## a-Al2O3/crystalline Nb3HfC4 interface, interfacial oxygen 4.5 nm⁻²
ML-r²SCAN results
remark: a learned potential made the glass
unrelaxed work of separation: 2.49 J/m²

## MgGeBr4 (R-3m)
ML-HSE06 results
electronic permittivity: 4.21